A fitted model's guesses for materials that may not exist:

Calculations on migration of the Ba interstitial in dibarium silicide [Fm-3m] (ion charge: 2, path: the easiest) with ML-HSE06 on a learned potential's paths yield a migration barrier of 0.39 eV. With ML-HSE06 on a learned potential's paths, we obtain for migration of the In interstitial in InCd₂LiSb₄ [Pc] (ion charge: 2, path: the easiest) a migration barrier of 0.46 eV. With ML-r2SCAN on a learned potential's paths, we obtain for Sm diffusion via vacancies in GaSm₃O₆ [Cmc2₁] (ion charge: 3, path: the easiest) a migration barrier of 2.04 eV. Calculations on migration of the Be interstitial in Cr₃Nb₃Be₆Lu₄S₂₄ [P4/n] (ion charge: 2, path: the easiest) with ML-HSE06 on a learned potential's paths yield a migration barrier of 0.92 eV.